1. orthorhombic barium copper hafnium sulfide BaCu2HfS4 [I222, no. 23]: ML-DFT-r2SCAN isotope-pure κph at T = 300 K, averaged over directions (BTE, r2SCAN) 0.81 W/m·K
2. LiAcUO5 [C2/c], at 300 K: ML-DFT-r2SCAN isotopically pure lattice thermal conductivity 3.4 W/m·K